crystal & space group & system & method & result \\
\hline
Ca₅N₂S₂ & C2/m & V_N⁰, N-rich & ML-DFT (r2SCAN) & E_form 2.92 eV \\
Zn & Fm-3m & dilute P solute & ML-DFT (r2SCAN) & impurity solution energy relative to its pure element 0.83 eV \\
RhInZn₃ & P1 & - & ML-DFT (r2SCAN) & predicted E_g 0.00 eV \\
Fe₆Ge₂N(113) slab & P4/mmm & - & ML-DFT (r2SCAN) & E_surf 1.39 J/m2 \\